In0.375Al0.625As0.375P0.625/AlAs0.625P0.375 on GaAs(001) | ML-HSE06 + spin-orbit coupling (remark: this method failed a lab check) | electron barrier from the first layer into the second: -0.21 eV
interface of Al0.625Ga0.375N with In0.25Al0.75N on Mg0.375Zn0.625O(0001) | ML-HSE06 + spin-orbit coupling (remark: this method failed a lab check) | electron barrier from the first layer into the second: -0.58 eV